None of the values below was calculated or measured; each is a machine-learned estimate of what the named method would yield. Some random noise has been added.

[ML-HSE06] The total complex binding energy (summed formation energies of the neutral constituents minus that of the neutral cluster) for the vacancy-centred Sb3BeV cluster in diamond cubic silicon (Fd-3m, no. 227) is 6.3 eV.
ML-r²SCAN puts the relaxed separation work (lower of the values for leaving the impurity on the film or on the substrate) for the Au(001)/NiGe(011) interface with an amount of N equivalent to 0.29 ML (remark: not checked against measurements) at about 1.44 J/m2.
Modelling a hydrogen–indium defect pair (H(Si)–In(Ge)) in zinc-blende SiGe (modeled as an ordered alloy) with ML-HSE06, one finds that the pair binding energy for neutral defects (positive = bound) is 1.7 eV.
We consider a film of Ni(001) on tetragonal zirconia-structured ZrO2(101) with 0.60 ML of O at the interface (remark: this method failed a lab check: a work of adhesion's change between two substrates), for which the ML-r²SCAN+rVV10 relaxed separation work (lower of the values for leaving the impurity on the film or on the substrate) is 0.8 J/m2.
As for a layer of Pt(001) on a substrate of WO3(010) with C at 1/2 monolayer coverage sandwiched between them (remark: this method failed a lab check: a work of adhesion's change between two substrates), the work of separation with ML-r²SCAN+rVV10 comes out at about 0.4 J/m2.
ML-r²SCAN puts the interface segregation energy (lowest-energy interface site minus semiconductor bulk site) for B on the Ge sublattice located at the Ge(111)/ZrSi boundary (remark: an idealized interface) at -0.5 eV.
The entry for the B_i defect at the interface of VSi2 on Ge(110) (remark: an idealized interface) records the ML-r²SCAN best-site segregation energy as about -3.4 eV.
Density functional theory with ML-HSE06 puts the pairing energy for neutral defects (positive if bound) for interstitial Co next to interstitial Zn in 2H-MoS2 (P63/mmc) at 1.19 eV.
